Learned estimates of DFT results (not calculations)

GaP in F-43m, #216, vacancy-mediated Ga self-diffusion, ion charge: 3, path: the easiest
functional: ML-r2SCAN+rVV10 on a learned potential's paths
barrier height for migration: 1.97 eV

CdSc3S6 in R3, S migration by the interstitial mechanism, path: the easiest
functional: ML-r2SCAN on a learned potential's paths
barrier height for migration: 0.62 eV

ErOBr in P4/nmm, #129, vacancy-mediated Br self-diffusion, path: the easiest
functional: ML-r2SCAN+rVV10 on a learned potential's paths
barrier height for migration: 0.79 eV

CdTe in F-43m, #216, interstitial Cd (Cd_i) diffusion, ion charge: 2, path: the easiest
functional: ML-HSE06 on a learned potential's paths
barrier height for migration: 0.49 eV

C40H16Br2N8O2 in P1, #1, vacancy-mediated N self-diffusion, ion charge: 2, path: the easiest
functional: ML-r2SCAN on a learned potential's paths
barrier height for migration: 1.23 eV

La3CoBi in I4/mcm, #140, interstitial La (La_i) diffusion, path: the easiest
functional: ML-r2SCAN+rVV10 on a learned potential's paths
barrier height for migration: 0.29 eV

Tl2SiAs in Cmcm, #63, vacancy-mediated Si self-diffusion, ion charge: 1, path: the easiest
functional: ML-HSE06 on a learned potential's paths
barrier height for migration: 0.94 eV

Gd3NiAlS7 in P6_3, #173, vacancy-mediated Ni self-diffusion, ion charge: 2, path: the easiest
functional: ML-r2SCAN on a learned potential's paths
barrier height for migration: 0.94 eV

BeGaSbS in R3m, S migration by the interstitial mechanism, path: the easiest
functional: ML-r2SCAN+rVV10 on a learned potential's paths
barrier height for migration: 0.75 eV

Ti2FeN in P4/mmm, #123, vacancy-mediated N self-diffusion, path: the easiest
functional: ML-r2SCAN on a learned potential's paths
barrier height for migration: 3.35 eV

Y2NiSi2 in Immm, #71, interstitial Si (Si_i) diffusion, path: the easiest
functional: ML-r2SCAN on a learned potential's paths
barrier height for migration: 1.07 eV

Al8Ga4Sb9As3 in P3m1, #156, vacancy-mediated Ga self-diffusion, ion charge: 3, path: the easiest
functional: ML-r2SCAN+rVV10 on a learned potential's paths
barrier height for migration: 1.66 eV

Cs2Ta(NO)Cl5·2H2O in P21/c, Cs migration by the vacancy mechanism, charge: 1, path: the easiest
functional: ML-r2SCAN on a learned potential's paths
barrier height for migration: 0.52 eV

PdNi2 in Immm, #71, vacancy-mediated Ni self-diffusion, path: the easiest
functional: ML-r2SCAN on a learned potential's paths
barrier height for migration: 0.93 eV

In2Te3 in C2/m, #12, interstitial Te (Te_i) diffusion, path: the easiest
functional: ML-r2SCAN+rVV10 on a learned potential's paths
barrier height for migration: 0.43 eV

Zn2CdS3 in Fdd2, #43, interstitial Zn (Zn_i) diffusion, ion charge: 2, path: the easiest
functional: ML-r2SCAN on a learned potential's paths
barrier height for migration: 0.69 eV

AgBiMo2O8 in C2/m, Ag migration by the interstitial mechanism, charge: 1, path: the easiest
functional: ML-HSE06 on a learned potential's paths
barrier height for migration: 0.80 eV

pyrochlore Nd2Ru2O7, vacancy-mediated O self-diffusion, ion charge: -2, path: the easiest
functional: ML-HSE06 on a learned potential's paths
barrier height for migration: 0.78 eV

MgZnTe2 in Pmc2_1, #26, interstitial Mg (Mg_i) diffusion, ion charge: 2, path: the easiest
functional: ML-HSE06 on a learned potential's paths
barrier height for migration: 0.48 eV

InGaIrO6 in P-31c, Ir migration by the vacancy mechanism, charge: 2, path: the easiest
functional: ML-HSE06 on a learned potential's paths
barrier height for migration: 2.87 eV

C16H15NO3 in P-1, #2, interstitial C (C_i) diffusion, ion charge: 2, path: the easiest
functional: ML-r2SCAN on a learned potential's paths
barrier height for migration: 0.81 eV

TaMnGe in P-62m, #189, vacancy-mediated Ge self-diffusion, path: the easiest
functional: ML-r2SCAN on a learned potential's paths
barrier height for migration: 1.19 eV

Sc2ZrN3 in P2/m, N migration by the vacancy mechanism, path: the easiest
functional: ML-r2SCAN on a learned potential's paths
barrier height for migration: 3.40 eV

SnGeSi2 in I-42d, Ge migration by the interstitial mechanism, charge: 3, path: the easiest
functional: ML-r2SCAN on a learned potential's paths
barrier height for migration: 0.44 eV

SrRu2O6 in P-31m, #162, vacancy-mediated Sr self-diffusion, ion charge: 2, path: the easiest
functional: ML-HSE06 on a learned potential's paths
barrier height for migration: 2.18 eV

SrAl2S4 in Fddd, #70, vacancy-mediated Sr self-diffusion, ion charge: 3, path: the easiest
functional: ML-HSE06 on a learned potential's paths
barrier height for migration: 1.35 eV

HgMg7Te8 in F-43m, #216, vacancy-mediated Mg self-diffusion, ion charge: 2, path: the easiest
functional: ML-r2SCAN+rVV10 on a learned potential's paths
barrier height for migration: 0.82 eV

ThHfTa2C4 in R3m, C migration by the interstitial mechanism, path: the easiest
functional: ML-r2SCAN on a learned potential's paths
barrier height for migration: 0.85 eV

Y2ScAlO6 in P2_1/c, #14, vacancy-mediated Sc self-diffusion, ion charge: 2, path: the easiest
functional: ML-r2SCAN on a learned potential's paths
barrier height for migration: 3.07 eV

NiOs in Pmma, #51, vacancy-mediated Ni self-diffusion, path: the easiest
functional: ML-r2SCAN on a learned potential's paths
barrier height for migration: 1.46 eV

Ga4SbP3 in I-42m, #121, vacancy-mediated Sb self-diffusion, ion charge: 3, path: the easiest
functional: ML-r2SCAN+rVV10 on a learned potential's paths
barrier height for migration: 1.96 eV

Sr3VTcNi2O11 in Pmn2_1, #31, vacancy-mediated O self-diffusion, ion charge: -2, path: the easiest
functional: ML-r2SCAN+U on a learned potential's paths
barrier height for migration: 0.74 eV